crystal & theory & remark & electron barrier [eV] \\
\hline
1L WS2 in contact with CoSi2(111) & ML-r²SCAN+rVV10 with HSE06 band edges & this method failed a lab check & 1.32 \\
monolayer Bi2Se3 on TiS2 & ML-r²SCAN+rVV10 with HSE06 band edges & this method failed a lab check & 0.35 \\
1L SnO in contact with V(110) & ML-r²SCAN+rVV10 with HSE06 band edges & this method failed a lab check & 1.65 \\
1L MoS2 in contact with ZrSiTe & ML-r²SCAN+rVV10 with HSE06 band edges & this method failed a lab check & 0.81 \\
monolayer WSi2N4 on As(0001) & ML-r²SCAN+rVV10 with HSE06 band edges & this method failed a lab check & 1.50 \\
1L ZrS2 in contact with In(001) & ML-r²SCAN+rVV10 with HSE06 band edges & this method failed a lab check & 0.31 \\
1L MoSi2N4 in contact with Ir(111) & ML-r²SCAN+rVV10 with HSE06 band edges & this method failed a lab check & 1.22 \\
1L ZrNCl in contact with CoSi2(110) & ML-r²SCAN+rVV10 with HSE06 band edges & this method failed a lab check & 0.34 \\
monolayer PtTe2 on As(0001) & ML-r²SCAN+rVV10 with HSE06 band edges & this method failed a lab check & 0.44 \\
1L Bi2Se3 in contact with Zn(10-10) & ML-r²SCAN+rVV10 with HSE06 band edges & this method failed a lab check & -0.78 \\
1L α-In2Se3 (octahedral In down) in contact with Al(100) & ML-r²SCAN+rVV10 with HSE06 band edges & this method failed a lab check & -0.01 \\
1L ZrSe3 in contact with Ni(111) & ML-r²SCAN+rVV10 with HSE06 band edges & this method failed a lab check & 0.23 \\